Machine-learned estimates follow: all values approximate what the named method would give, and none is a calculation or measurement. Some random noise has been added.

Based on ML-DFT (r2SCAN), the segregation energy per atom (most stable interface position minus a position inside the semiconductor) for interstitial hydrogen at the plane of contact between V₃Ge (relaxed from COD 1538974) and Si(111) (remark: an idealized interface) is estimated at about -1.5 eV.
This section concerns a single zinc interstitial at the junction of Mo₃Si and Si(111) (remark: an idealized interface), whose dopant segregation energy (best interface site relative to the semiconductor interior, negative if the interface is preferred) in ML-DFT (r2SCAN) is -1.4 eV.
For an extra copper atom between lattice sites at the plane of contact between TiSi and SiGe(110) (remark: an idealized interface), the ML-DFT (r2SCAN) segregation energy (final minus initial energy as the dopant leaves the semiconductor interior for the best interface site) is about -1.74 eV.
Question: For one gallium atom in place of a host Si atom where ScNi₂Ga (relaxed from COD 1523490) meets Si(111) (remark: an idealized interface), what is the segregation energy (energy change on moving the dopant from inside the semiconductor to its most stable interface site) in ML-DFT (r2SCAN)? Answer: about -1.28 eV.
Method: ML-DFT (r2SCAN); property: dopant segregation energy (positive if the dopant prefers the semiconductor interior to every interface site); structure: interstitial chlorine at the Si(111) face beneath a layer of Nb₃Ge (A15) (remark: an idealized interface); value: -2.60 eV.
As for carbon at an interstitial site at the LaGe (relaxed from COD 7222537)/Si(111) interface (remark: an idealized interface), the interfacial segregation energy (energy at the preferred interface site, taking the semiconductor interior as zero) with ML-DFT (r2SCAN) comes out at -2.77 eV.
The predicted interfacial dopant segregation energy for an interstitial zinc atom at the junction of YNi and Si(001) (remark: an idealized interface), using ML-DFT (r2SCAN), is -2.25 eV.
Density functional theory with ML-DFT (r2SCAN) puts the segregation energy (final minus initial energy as the dopant leaves the semiconductor interior for the best interface site) for the zinc-on-Ge substitution at the interface of NiGa (CsCl type) on Ge(001) (remark: an idealized interface) at -0.8 eV.
Within ML-DFT (r2SCAN), the segregation energy (minimum dopant energy over interface sites minus its energy within the semiconductor) for titanium at an interstitial site at the SiGe(110) face beneath a layer of Sb (remark: an idealized interface) comes to -1.2 eV.
The predicted best-site segregation energy for Eu on Si(001) with the aluminum-on-Si substitution at the interface (remark: an idealized interface), using ML-DFT (r2SCAN), is about -1.1 eV.
At the ML-DFT (r2SCAN) level, the energy of segregation (dopant at the optimal interface site minus dopant in the semiconductor) for a substitutional nitrogen atom in the interfacial region of CoSi/SiGe(001) (remark: an idealized interface) is -1.0 eV.
Method: ML-DFT (r2SCAN); property: segregation energy (dopant energy at the best interface site minus that inside the semiconductor); structure: a single nitrogen atom replacing Ge at the plane of contact between PtIn₂ and Ge(110) (remark: an idealized interface); value: -2.3 eV.
Result for tungsten at an interstitial site in the interfacial region of Pt/Si(111) (remark: an idealized interface), ML-DFT (r2SCAN) level, dopant segregation energy: -2.8 eV.
The short answer is that the ML-DFT (r2SCAN) interface segregation energy (referenced to the dopant inside the semiconductor, negative if the best interface site attracts it) for the cobalt interstitial located at the Si(001)/Mo boundary (remark: an idealized interface) is about -2.68 eV.
The value we adopt for the ML-DFT (r2SCAN) bulk-to-interface transfer energy (dopant energy at the best interface site minus that in the semiconductor) of the copper interstitial at an interface site in the Os/Si(111) stack (remark: an idealized interface) is about -1.23 eV.
At the ML-DFT (r2SCAN) level, the segregation energy per dopant atom for an extra aluminum atom between lattice sites at the interface between Zr₅Si₃ (Mn5Si3 type) and Si(111) (remark: an idealized interface) is -2.06 eV.
As for aluminum substituting for Si at the boundary between Si(001) and a film of a-Zn₀.₇Zr₀.₃O₁.₃ (remark: an idealized interface; a learned potential made the glass), the interface segregation energy (lowest-energy interface site minus semiconductor bulk site) with ML-DFT (r2SCAN) comes out at -1.3 eV.
System: an interface between a-Al₂O₃ and Si(001) containing an extra tungsten atom between lattice sites (remark: an idealized interface; a learned potential made the glass); functional: ML-DFT (r2SCAN); interfacial dopant segregation energy: 0.1 eV.
